At the ML-HSE06, on the structure from r2SCAN+U level, NiVO3 (P-1) shows a high-frequency dielectric constant ε_∞ of 5.78.
According to ML-r2SCAN+rVV10, the SnAsO4(110) surface (Cmmm) has a surface energy σ of 0.49 J/m^2.
At the ML-r²SCAN level, Fr2SO3 (P-3m1) shows an elastic shear modulus of 8.4 GPa.
According to ML-r²SCAN, Se2Pb (P-62m) has a bulk modulus K of 39.7 GPa.
According to ML-r2SCAN+U, the VW3P6O24(001) surface (P1) has an ionization energy of 6.76 eV.
At the ML-r²SCAN level, an isolated Sr solute atom in Ga (Im-3m) shows a solution energy relative to the elemental solute of 0.01 eV.
According to ML-r2SCAN+rVV10, Ir3YB (Pm-3m) has a bulk modulus K of 245 GPa.
According to ML-r2SCAN+rVV10, the Tl (0001)/ZrSe3 monolayer junction has an unrelaxed work of adhesion of 0.90 J/m^2.
According to ML-r²SCAN, In2Hf6N (Fm-3m) has an elastic shear modulus of 44.8 GPa.
According to ML-r²SCAN, FeInBa2Te5 (P2_1/m) has a static dielectric constant κ of 16.3.
According to ML-r²SCAN, Ca3TeO6 (P2_1/c) has a conduction-band effective mass of 0.65 mₑ.
According to ML-r²SCAN, Mn3Ge6Sb3P4S8 (P21/m) has an E_f of -0.37 eV atom⁻¹.